Rough figures, taken from calculations and perturbed at random.

For the B–Be complex (B$_\text{Al}$–Be$_\text{Al}$) in wurtzite AlN (P6$_3$mc) (remark: the host may rearrange around B_Al–Be_Al(+1)), approximate PBE0 gives the donor level (+/0) above E$_v$ as 0.56 eV.
Modelling the Al–F complex (Al$_\text{Zr}$–F$_\text{i}$) in baddeleyite (ZrO$_2$) (remark: Al_Zr–F_i(0) can rearrange into a lower defect; Al_Zr–F_i can rearrange into a lower defect) with approximate HSE06, one finds that the transition level (0/2-) above E$_v$ is about 2.17 eV.
Next is Mg on Ga's site next to interstitial H in zinc-blende GaP (F-43m), where approximate r2SCAN puts the transition level (0/2-) above E$_v$ at 1.35 eV.
The approximate HSE06 value of the acceptor level (0/-) above E$_v$ for the Fe–Zn complex (Fe$_\text{Ga}$–Zn$_\text{Ga}$) in wurtzite GaN is 0.6 eV.
For reference, the approximate r2SCAN donor level (+/0) above E$_v$ for C on O's site next to Ti on Al's site in α-Al2O3 (R-3c) is about 1.8 eV.
For a system consisting of the Ba–Zr complex (Ba$_\text{Hf}$–Zr$_\text{Hf}$) in monoclinic HfO$_2$ (P2$_1$/c) (remark: the host may rearrange around Ba_Hf–Zr_Hf(+1); a lower state of Ba_Hf–Zr_Hf(+1) may be missing; the host may rearrange around Ba_Hf–Zr_Hf(0)), the approximate HSE06 donor level (+/0) above E$_v$ is 0.65 eV.
When a H interstitial defect in sinoite (Si$_2$N$_2$O) is treated with approximate r2SCAN, the transition level (+/-) above E$_v$ is about 2.77 eV.
